Surrogate-model predictions

The nearest-neighbour pair of a single Fe interstitial and the Ge_Si substitutional defect in alpha-quartz SiO2 (space group P3221) was studied in ML-predicted HSE06, where its neutral binding energy equals 0.49 eV.
S at a site normally held by O paired with substitutional Fe on the Y site at nearest-neighbour distance in cubic Y2O3 (space group Ia-3) was studied in ML-predicted HSE06, where its binding energy (attraction positive) for Fe_Y(+1) + S_O(+4) → Fe_Y–S_O(+5) equals 0.84 eV.
Within surrogate HSE06, the S_Si-Ni_i pair in Si-I is found to have a binding energy at E_F = the valence band's top of 0.05 eV.
Within surrogate HSE06, the first-neighbour pair formed by one Li atom in an interstitial position and Ag substituting for Mo in 2H-MoS2 is found to have a binding energy (positive if they attract) (Ag_Mo(-1) + Li_i(+1) → Ag_Mo–Li_i(0)) of 0.62 eV.
Interstitial F in NiSi2 (space group Fm-3m) (fluorite-type) was studied in surrogate r2SCAN, where its long-range migration barrier equals 0.74 eV.
Within surrogate HSE06, a single Mg atom replacing La as a nearest neighbour of one C atom in place of a host La atom in hexagonal La2O3 is found to have an energy released by the reaction C_La(-3) + Mg_La(-1) → C_La–Mg_La(-4) of 0.17 eV.
The nearest-neighbour configuration of P at a site normally held by O and In substituting for Sn in rutile SnO2 was studied in estimated HSE06 (remark: shallow levels aren't counted), where its transition level for +2/0 relative to the VBM equals 2.12 eV.
Carbon replacing a nitrogen atom next to substitutional iron on the silicon sublattice in β-Si3N4 (space group P63/m) was studied in estimated HSE06, where its binding energy (positive if they attract) (C_N(-1) + Fe_Si(-2) → C_N–Fe_Si(-3)) equals -1.62 eV.